Estimated by a model fitted to DFT

{"formula": "Im-3m Li(111) on Pm-3n Nb3Te(111)", "xc": "ML-r2SCAN+rVV10", "work of separation [J/m²]": 1.9}